Estimates for ideal, clean interfaces

Task: estimate the estimated r2SCAN+rVV10 result for fcc Cu(110) deposited on tetragonal TiGa3(101).
Answer: work of separation per unit area 3.23 J/m²

Task: estimate the estimated r2SCAN+rVV10 result for Pnma Co2Si(101) on Cmcm YSi(111).
Answer: work of separation per unit area 3.43 J/m²

Task: estimate the estimated r2SCAN+rVV10 result for orthorhombic Zn2SnO4(101) [spinel (111)] deposited on trigonal HfS2(0001).
Answer: work of separation per unit area 0.53 J/m²

Task: estimate the estimated r2SCAN+rVV10 result for tetragonal MnAl(001) deposited on tetragonal HfO2(001) (remark: this method failed a lab check: work of separation).
Answer: work of separation per unit area 1.62 J/m²

Task: estimate the estimated r2SCAN+rVV10 result for tetragonal Nb5Se4(110) deposited on rhombohedral RbSmO2(10-11) (remark: this method failed a lab check: work of separation).
Answer: work of separation per unit area 0.76 J/m²

Task: estimate the estimated r2SCAN+rVV10 result for bcc Mo(110) deposited on tetragonal ZnF2(110) (remark: this method failed a lab check: work of separation).
Answer: work of separation per unit area 1.2 J/m²

Q: What does estimated r2SCAN+rVV10 give for tetragonal NiF2(110) deposited on TiO2(110) (P42/mnm)?
A: The work of separation per unit area is 1.87 J/m².

Task: estimate the estimated r2SCAN+rVV10 result for Cmcm CaAg(001) on P42/mnm RuIn3(101) (remark: this method failed a lab check: work of separation).
Answer: work of separation per unit area 1.78 J/m²

Task: estimate the estimated r2SCAN+rVV10 result for P63/mmc Co(0001) on Fm-3m HfB12(111).
Answer: work of separation per unit area 5.59 J/m²

Q: What does estimated r2SCAN+rVV10 give for tetragonal TaP(101) deposited on defect chalcopyrite ZnIn2Se4(100) (remark: this method failed a lab check: work of separation)?
A: The work of separation per unit area is 1.88 J/m².

Q: What does estimated r2SCAN+rVV10 give for cubic K2SiF6(111) deposited on trigonal SiO2(10-10)?
A: The work of separation per unit area is 0.52 J/m².

Q: What does estimated r2SCAN+rVV10 give for PbFCl-type BaHBr(001) deposited on cubic ZrO2(111)?
A: The work of separation per unit area is 0.31 J/m².